Output of a DFT surrogate for materials that may not exist (not calculations)

[an ML model of a learned potential] amorphous As93La7 oxide: density = 3.75 g/cm3
[ML-r2SCAN+rVV10] amorphous Ge₃₃S₂₅Te₄₂ (remark: a learned potential made the glass): formation energy = -0.07 eV atom⁻¹
[ML-r2SCAN+U] (100) NiSO₄ surface (#4): ionization energy = 8.40 eV
[ML-DFT (r2SCAN)] (211) ScPd₂Sn surface (#225): E_surf = 1.37 J/m^2
[ML-PBEsol + spin-orbit coupling] SrZn (#63): resistivity ρ at 300 K = 29.9 micro-ohm cm
[ML-DFT (r2SCAN)] BiAu3O6 (C2/m): electron band mass = 0.89 m0
[ML-r2SCAN+U] BaPdGe₂O₆ (#15): hole mass = 4.3 m0
[ML-hybrid DFT (HSE06)] In₃Ga₃Al₂As₈ (#8): estimated band gap = 1.24 eV
[ML-DFT (r2SCAN)] Nd24Ti2O35 (P-1): shear modulus = 49 GPa
[ML-r2SCAN+rVV10 with HSE06 band edges] ruthenium dioxide (101) (P4₂/mnm) contact on strontium disulfide (001) (I4/mcm) (remark: this method failed a lab check): electron Schottky barrier = 2.05 eV
[ML-r2SCAN+rVV10 with HSE06 band edges] ScAlN₂ (100) (Pmc2₁) [wurtzite (11-20)] on an indium monoselenide (0001) (P6₃/mmc) substrate: ΔEv (ScAlN₂ relative to InSe) = 0.58 eV
[an ML model of the study of a defect (r2SCAN+rVV10, against HSE06's band edges)] PbSnGe₂Se₄ (#6), H in an interstitial position (Hᵢ) (remark: further charges may be stable): E_form (mid-gap Fermi level, growth conditions favoring the defect) = 1.43 eV
[ML-r2SCAN+rVV10 with HSE06 band edges] 1L tin monoxide supported on nickel disilicide (110) (remark: this method failed a lab check): electron Schottky barrier = 1.51 eV
[ML-DFT (r2SCAN)] Sc5TaSiSbPt4 (P21/m): resistivity ρ at 300 K = 71 micro-ohm cm
[ML-r2SCAN+rVV10] Zn₂MgSe₃ (#119), neutral Se vacancy (VSe), Se-rich: E_f = 3.99 eV
[ML-optB88-vdW] SnTe3 (P21/m): estimated band gap = 0.00 eV